Output of a DFT surrogate for materials that may not exist (not simulated directly):

- As in the Pd matrix (T = 600 K): ML-r²SCAN free energy of grain boundary segregation -0.66 eV
- Pm-3m ErMg(111) on C2/m Lu2Si2O7(110): ML-r2SCAN+rVV10 with HSE06 band edges (remark: this method failed a lab check; 4f levels left out) Schottky barrier Φn 1.17 eV
- La in P63/mmc, dilute Y solute: ML-r²SCAN enthalpy of dissolution of the solute from its elemental form 0.16 eV
- β-Al₀.₂₅In₀.₂₅Ga₁.₅O₃/β-Ga₁.₅In₀.₅O₃ heterojunction, coherently strained to (2̄01)-oriented β-Al₀.₂₅In₀.₂₅Ga₁.₅O₃: an ML model of a dielectric-dependent hybrid + SOC (remark: this method failed a lab check) conduction band step from the first layer to the second layer -0.22 eV